Surrogate-model predictions

wurtzite ZnO, complex of P at the O position and a Zn vacancy (P$_\text{O}$–V$_\text{Zn}$)
functional: ML-estimated HSE06
binding energy for P$_\text{O}$ (q = +1) + V$_\text{Zn}$ (q = +1) -> (P$_\text{O}$-V$_\text{Zn}$) (q = +2) (isolated defects minus complex): 5.2 eV

diamond-cubic Ge (Fd-3m), Ti on Ge's site next to interstitial O
functional: ML-estimated HSE06
binding energy for Ti$_\text{Ge}$ (q = 0) + O$_\text{i}$ (q = 0) -> (Ti$_\text{Ge}$-O$_\text{i}$) (q = 0) (isolated defects minus complex): 0.57 eV

monoclinic ZrO$_{2}$, complex of P at the O position and Sc at the Zr position (P$_\text{O}$–Sc$_\text{Zr}$)
functional: ML-estimated HSE06
binding energy for P$_\text{O}$ (q = +3) + Sc$_\text{Zr}$ (q = -1) -> (P$_\text{O}$-Sc$_\text{Zr}$) (q = +2) (isolated defects minus complex): 1.26 eV

2H-WS2 (P63/mmc), Sn on W's site next to interstitial Ni
functional: ML-predicted HSE06
binding energy for Fermi level at the valence band maximum (isolated defects minus complex): 0.57 eV

α-Al$_{2}$O$_{3}$, complex of Ag at the Al position and an Al vacancy (Ag$_\text{Al}$–V$_\text{Al}$)
functional: ML-predicted HSE06
binding energy for Fermi level at the valence band maximum (isolated defects minus complex): 0.08 eV

zincblende GaSb, complex of Hf at the Ga position and Te at the Sb position (Hf$_\text{Ga}$–Te$_\text{Sb}$)
functional: ML-estimated HSE06
binding energy for Hf$_\text{Ga}$ (q = +1) + Te$_\text{Sb}$ (q = +1) -> (Hf$_\text{Ga}$-Te$_\text{Sb}$) (q = +2) (isolated defects minus complex): -0.2 eV

2H-WSe$_{2}$, complex of Ga at the W position and Sn at the W position (Ga$_\text{W}$–Sn$_\text{W}$)
functional: ML-predicted HSE06
binding energy for Ga$_\text{W}$ (q = -1) + Sn$_\text{W}$ (q = 0) -> (Ga$_\text{W}$-Sn$_\text{W}$) (q = -1) (isolated defects minus complex): 0.25 eV

4H-SiC (P6$_{3}$mc), complex of Be at the C position and F at the C position (Be$_\text{C}$–F$_\text{C}$)
functional: estimated HSE06
binding energy for Be$_\text{C}$ (q = -1) + F$_\text{C}$ (q = +3) -> (Be$_\text{C}$-F$_\text{C}$) (q = +2) (isolated defects minus complex): 2.09 eV

polar orthorhombic HfO$_{2}$ (Pca2$_{1}$), complex of F at the O position and Sn at the Hf position (F$_\text{O}$–Sn$_\text{Hf}$)
functional: ML-predicted HSE06
binding energy for neutral defects (isolated defects minus complex): 1.17 eV

ordered Hf$_{0.5}$Zr$_{0.5}$O$_{2}$ (Pc), complex of an interstitial Be atom and an O self-interstitial (Be$_\text{i}$–O$_\text{i}$), an ordered alloy
functional: ML-estimated HSE06
binding energy for Be$_\text{i}$ (q = +2) + O$_\text{i}$ (q = 0) -> (Be$_\text{i}$-O$_\text{i}$) (q = +2) (isolated defects minus complex): 0.2 eV

zincblende Si$_{0.5}$Ge$_{0.5}$, complex of Ca at the Ge position and Ga at the Ge position (Ca$_\text{Ge}$–Ga$_\text{Ge}$), an ordered alloy
functional: ML-HSE06
binding energy for Ca$_\text{Ge}$ (q = -2) + Ga$_\text{Ge}$ (q = -1) -> (Ca$_\text{Ge}$-Ga$_\text{Ge}$) (q = -3) (isolated defects minus complex): -0.61 eV

alpha-quartz SiO2 (P3221), interstitial Cu next to interstitial H
functional: ML-estimated HSE06
binding energy for neutral defects (isolated defects minus complex): 4.11 eV